Rough figures, taken from calculations and perturbed at random.

If approximate r2SCAN meta-GGA is used for Ca in Ru at 600 K, the resulting E_seg at the most stable site is -1.62 eV.
Modelling the O–F complex (O_i–F_O) in α-Al2O3 (remark: F_O–O_i(0) has rearranged away from the named sites) with approximate HSE06 hybrid DFT, one finds that the pair binding energy for neutral pair from neutral constituents (positive = bound) is 5.25 eV.
What does approximate r2SCAN meta-GGA give for the energy of segregation per defect of a Σ11(113) GB in Mo with interstitial C at site 2? about -1.78 eV.
System: the MgAl2Se4/hafnium nitride iodide vdW heterojunction; functional: approximate r2SCAN+rVV10 with HSE06 band edges; conduction-band edge of MgAl2Se4 above that of HfNI: about 0.7 eV.
The approximate HSE06 hybrid DFT number for the metastable transition level ε(2+/3+) measured from the VBM of C on O's site next to F on O's site in alpha-quartz SiO2 (P3221) (remark: the host may rearrange around C_O–F_O(+3); C_O–F_O(+3) may not be converged) is 1.3 eV.
The approximate PBE0 data give the pair binding energy for Mg_In^0 + Si_In^+ -> (Mg_In–Si_In)^+ (positive = bound) for Mg on In's site next to Si on In's site in bixbyite In2O3 (Ia-3) as about 0.9 eV.
Based on approximate r2SCAN meta-GGA, the energy to transfer the dopant from the Si0.5Ge0.5 interior to the interface for the Si0.5Ge0.5/Si(001) heterojunction with S on an interfacial Ge or Si site (1.69 × 10¹⁴ atoms per square centimeter) (remark: the alloy is an ordered stand-in) is estimated at about -0.08 eV.
Method: approximate r2SCAN meta-GGA; property: [0 0 1] migration barrier; structure: interstitial vanadium diffusion in corundum Al2O3 (R-3c, 2+ charge state, unpaired electrons: 3); value: 3.3 eV.
We consider Cu as an interstitial at the interface of In0.5Al0.5P on In0.5Ga0.5P(001) (1.55×10¹⁴ per cm²), for which the approximate HSE06 hybrid DFT impurity energy difference (In0.5Al0.5P bulk minus In0.5Ga0.5P bulk) is about -0.1 eV.
For β-Al0.25Ga1.75O3/β-Al0.75Ga1.25O3 on β-Al0.5Ga1.5O3(001) (remark: this method failed a lab check: barrier for holes), the valence-band edge of β-Al0.25Ga1.75O3 above that of β-Al0.75Ga1.25O3 at the approximate dielectric-dependent hybrid with spin–orbit coupling level of theory is -0.01 eV.
For the energy of segregation per defect of the Ir Σ11(113) GB with N segregated to interstitial site 1 in a 2× supercell, approximate r2SCAN meta-GGA yields 0.20 eV.
